Properties predicted by machine learning for possibly hypothetical materials (not calculations)

| Crystal | Functional | Remark | Shift in threshold voltage [V] |
|---|---|---|---|
| amorphous SiO2/HfO2 gate stack with 75% Sc–25% Sr oxide dipole layer | ML-DFT (r2SCAN) | a learned potential made the glass; this method failed a lab check; the HfO2 is largely crystalline | -0.453 |
| amorphous SiO2/HfO2 gate stack with 50% La–50% Zr oxide dipole layer | ML-DFT (r2SCAN) | a learned potential made the glass; this method failed a lab check; the HfO2 is largely crystalline | -0.400 |
| amorphous SiO2/HfO2 gate stack with 75% V–25% Y oxide dipole layer | ML-DFT (r2SCAN) | a learned potential made the glass; this method failed a lab check; the HfO2 is largely crystalline | -0.224 |
| amorphous SiO2/HfO2 gate stack with 75% Ca–25% Pb oxide dipole layer | ML-DFT (r2SCAN) | a learned potential made the glass; this method failed a lab check; the HfO2 is largely crystalline | -0.905 |
| amorphous SiO2/HfO2 gate stack with 75% La–25% Ti oxide dipole layer | ML-DFT (r2SCAN) | a learned potential made the glass; this method failed a lab check; the HfO2 is largely crystalline | -0.496 |
| amorphous SiO2/HfO2 gate stack with 50% C–50% Te oxide dipole layer | ML-DFT (r2SCAN) | a learned potential made the glass; this method failed a lab check; the HfO2 is largely crystalline | -0.916 |
| amorphous SiO2/HfO2 gate stack with 50% Mo–50% V oxide dipole layer | ML-DFT (r2SCAN) | a learned potential made the glass; this method failed a lab check; the HfO2 is largely crystalline | -0.246 |
| amorphous SiO2/HfO2 gate stack with TlO_x dipole layer | ML-DFT (r2SCAN) | a learned potential made the glass; this method failed a lab check; the HfO2 is largely crystalline | -1.157 |
| amorphous SiO2/HfO2 with an oxide layer of 50% Dy and 50% Ti, at 3.6×10¹⁴ cations/cm² | ML-DFT (r2SCAN) | a learned potential made the glass; this method failed a lab check; the HfO2 is largely crystalline | -0.193 |
| amorphous SiO2/HfO2 gate stack with 75% Li–25% Sc oxide dipole layer | ML-DFT (r2SCAN) | a learned potential made the glass; this method failed a lab check; the HfO2 is largely crystalline | -0.715 |
| a-SiO2/(Nd,Sc)Ox/a-HfO2 (interlayer with Nd:Sc = 50:50 and 3.6×10¹⁴ cations cm⁻²) | ML-DFT (r2SCAN) | a learned potential made the glass; this method failed a lab check; the HfO2 is largely crystalline | -0.381 |
| amorphous SiO2/HfO2 with an oxide layer of 50% In and 50% Sc | ML-DFT (r2SCAN) | a learned potential made the glass; this method failed a lab check; the HfO2 is largely crystalline | -0.121 |
| amorphous SiO2/HfO2 gate stack with 75% B–25% W oxide dipole layer | ML-DFT (r2SCAN) | a learned potential made the glass; this method failed a lab check; the HfO2 is largely crystalline | -0.197 |
| amorphous SiO2/HfO2 gate stack with 50% Gd–50% Zr oxide dipole layer | ML-DFT (r2SCAN) | a learned potential made the glass; this method failed a lab check; the HfO2 is largely crystalline | -0.257 |
| amorphous SiO2/HfO2 gate stack with 50% Li–50% Po oxide dipole layer | ML-DFT (r2SCAN) | a learned potential made the glass; this method failed a lab check; the HfO2 is largely crystalline | -1.015 |
| amorphous SiO2/HfO2 gate stack with 75% Ge–25% Ga oxide dipole layer | ML-DFT (r2SCAN) | a learned potential made the glass; this method failed a lab check; the HfO2 is largely crystalline | -0.006 |
| amorphous SiO2/HfO2 gate stack with 75% Yb–25% Eu oxide dipole layer | ML-DFT (r2SCAN) | a learned potential made the glass; this method failed a lab check; the HfO2 is largely crystalline | -0.302 |
| amorphous SiO2/HfO2 with an oxide layer of 50% La and 50% Na, at 10.9×10¹⁴ cations/cm² | ML-DFT (r2SCAN) | a learned potential made the glass; this method failed a lab check; the HfO2 is largely crystalline | -1.200 |
| amorphous SiO2/HfO2 gate stack with 75% Eu–25% Ac oxide dipole layer | ML-DFT (r2SCAN) | a learned potential made the glass; this method failed a lab check; the HfO2 is largely crystalline | -0.477 |
| amorphous SiO2/HfO2 gate stack with 50% Ce–50% Be oxide dipole layer | ML-DFT (r2SCAN) | a learned potential made the glass; this method failed a lab check; the HfO2 is largely crystalline | -0.324 |
| amorphous SiO2/HfO2 with an oxide layer of 75% Sm and 25% W | ML-DFT (r2SCAN) | a learned potential made the glass; this method failed a lab check; the HfO2 is largely crystalline | -0.359 |
| amorphous SiO2/HfO2 gate stack with 75% Ti–25% La oxide dipole layer | ML-DFT (r2SCAN) | a learned potential made the glass; this method failed a lab check; the HfO2 is largely crystalline | -0.219 |
| amorphous SiO2/HfO2 gate stack with 50% Ce–50% Pa oxide dipole layer | ML-DFT (r2SCAN) | a learned potential made the glass; this method failed a lab check; the HfO2 is largely crystalline | -0.417 |
| amorphous SiO2/HfO2 gate stack with 75% W–25% Ta oxide dipole layer | ML-DFT (r2SCAN) | a learned potential made the glass; this method failed a lab check; the HfO2 is largely crystalline | -0.216 |